Estimates for ideal, clean interfaces

Compound	Functional	Remark	Work of separation [J m⁻²]
orthorhombic PdSi (101) with a hexagonal Ru (10-10) overlayer	ML-estimated r2SCAN+rVV10	-	3.92
cubic GaP (110) with a D0a TaNi3 (001) overlayer	ML-estimated r2SCAN+rVV10	this method failed a lab check: work of separation	2.65